{"compound": "monoclinic Lu2IrSi2", "space_group": "No. 12", "method": "ML-r2SCAN, quasi-harmonic to first order", "mean linear thermal expansion coefficient at 300 K from r2SCAN [ppm/°C]": 8.7}